Properties predicted by machine learning for real and hypothetical materials (not calculations).

At the ML-r²SCAN+rVV10 level, P63/mmc InGaO3(11-20) on Pnma LaInO3(100) (remark: this method failed a lab check) shows a work of separation of 1.9 J/m².
According to ML-r²SCAN+rVV10, Tm₂O₂S(0001) on Ga₂AsP(100) [zincblende (110)] (remark: this method failed a lab check) has a work of separation of 0.7 J/m².
At the ML-r²SCAN+rVV10 level, Pt(100) on RbTbS₂(101̄1) (remark: this method failed a lab check) shows a work of separation of 1.5 J/m².
According to ML-r²SCAN+rVV10, LaRh(111) on MgO(100) (remark: this method failed a lab check) has a work of separation of 0.8 J/m².
At the ML-r²SCAN+rVV10 level, Ge₂Sb₂Te₅(0001) on InP(110) (remark: this method failed a lab check) shows a work of separation of 0.3 J/m².
At the ML-r²SCAN+rVV10 level, GeSb₂Te₄(0001) on La₂Hf₂O₇(110) (remark: this method failed a lab check) shows a work of separation of 0.3 J/m².
At the ML-r²SCAN+rVV10 level, P6/mmm VB2(10-11) on P4/nmm LaOF(100), fit 2 (remark: this method failed a lab check) shows a work of separation of 0.8 J/m².
According to ML-r²SCAN+rVV10, NbGe₂(0001) on LaRh(010) (remark: this method failed a lab check) has a work of separation of 2.4 J/m².
At the ML-r²SCAN+rVV10 level, rhombohedral InSe(0001) on CaBr₂(110) (remark: this method failed a lab check) shows a work of separation of 0.1 J/m².
According to ML-r²SCAN+rVV10, Fm-3m Ag(111) on F-43m AlAs(111)A, fit 2 (remark: this method failed a lab check) has a work of separation of 1.3 J/m².
According to ML-r²SCAN+rVV10, FeS₂(100) on PdS₂(001) (remark: this method failed a lab check) has a work of separation of 0.7 J/m².
According to ML-r²SCAN+rVV10, Ca(100) on MgPd(100), lattice match 3 (remark: this method failed a lab check) has a work of separation of 2.7 J/m².
At the ML-r²SCAN+rVV10 level, VB₂(101̄1) on La₂O₂S(0001) (remark: this method failed a lab check) shows a work of separation of 1.2 J/m².
At the ML-r²SCAN+rVV10 level, LaCu₂(101̄1) on Cr₃C₂(001) (remark: this method failed a lab check) shows a work of separation of 3.1 J/m².
At the ML-r²SCAN+rVV10 level, BaH₂(001) on LaSn₃(111) (remark: this method failed a lab check) shows a work of separation of 0.8 J/m².
According to ML-r²SCAN+rVV10, SiTe₂(0001) on HfPdSn(100) (remark: this method failed a lab check) has a work of separation of 1.5 J/m².
At the ML-r²SCAN+rVV10 level, SrO(100) on CuGaSe₂(110) (remark: this method failed a lab check) shows a work of separation of 0.6 J/m².
At the ML-r²SCAN+rVV10 level, NiSb(101̄1) on Te(101̄0) (remark: this method failed a lab check) shows a work of separation of 1.4 J/m².
According to ML-r²SCAN+rVV10, hexagonal GaN(112̄0) on Mg₂Ge(110) (remark: this method failed a lab check) has a work of separation of 1.4 J/m².
At the ML-r²SCAN+rVV10 level, Ni(111) on Rb₂S(111) (remark: this method failed a lab check) shows a work of separation of 0.5 J/m².
At the ML-r²SCAN+rVV10 level, NiAs(101̄0) on NbRu(111) (remark: this method failed a lab check) shows a work of separation of 3.4 J/m².
At the ML-r²SCAN+rVV10 level, ThS₂(001) on CoSi₂(111) (remark: this method failed a lab check) shows a work of separation of 1.3 J/m².
According to ML-r²SCAN+rVV10, Pt₂Si(101) on SnO₂(100) (remark: this method failed a lab check) has a work of separation of 1.1 J/m².
According to ML-r²SCAN+rVV10, Pb(110) on RuSi(110) (remark: this method failed a lab check) has a work of separation of 1.9 J/m².
According to ML-r²SCAN+rVV10, CaTe(100) on KO(111) (remark: this method failed a lab check) has a work of separation of 0.2 J/m².
At the ML-r²SCAN+rVV10 level, SrSb₂O₆(101̄1) on Cu(100), lattice match 2 (remark: this method failed a lab check) shows a work of separation of 1.6 J/m².
According to ML-r²SCAN+rVV10, Rh(100) on Ba₂BiSbO₆(011̄2), lattice match 3 (remark: this method failed a lab check) has a work of separation of 1.3 J/m².
At the ML-r²SCAN+rVV10 level, Hf₃Te₂(001) on CaSb₂O₆(101̄2) (remark: this method failed a lab check) shows a work of separation of 0.4 J/m².
According to ML-r²SCAN+rVV10, CrB₄(101) on Si(100), lattice match 4 (remark: this method failed a lab check) has a work of separation of 2.6 J/m².
At the ML-r²SCAN+rVV10 level, I41/amd LuVO4(100) on P4/nmm AgLaOS(001) (remark: this method failed a lab check) shows a work of separation of 0.6 J/m².
According to ML-r²SCAN+rVV10, TmMg(110) on AgGaSe₂(110) (remark: this method failed a lab check) has a work of separation of 2.2 J/m².
According to ML-r²SCAN+rVV10, TaO₂(100) on cubic BN(111)A, lattice match 2 (remark: this method failed a lab check) has a work of separation of 3.3 J/m².